Estimates for ideal, clean interfaces

Crystal	Theory	Remark	Work of separation [J/m²]
Cmcm ZrSi2(010)/P2_1/c NdS2(010) interface	ML-estimated r²SCAN+rVV10	this method failed a lab check: work of separation	2.1
Cmcm Pd3Te2(110)/R-3m NaYS2(0001) interface	ML-estimated r²SCAN+rVV10	this method failed a lab check: work of separation	0.6
Fm-3m K2PdCl6(111)/Fm-3m HgF2(111) interface	ML-estimated r²SCAN+rVV10	-	0.4
Im-3m Nb(111)/R-3 MnTiO3(0001) interface	ML-estimated r²SCAN+rVV10	this method failed a lab check: work of separation	2.5